Q: What does ML-r2SCAN meta-GGA give for Ga27As26N (P1)?
A: The hole mass is 0.4 m_e.

Task: estimate the ML-HSE06 + spin-orbit coupling result for the GaP–AlGaAs (12.5% Al) heterointerface, pseudomorphic on In₀.₂₅Ga₀.₇₅As(001) (remark: this method failed a lab check).
Answer: hole barrier from the first layer into the second -0.2 eV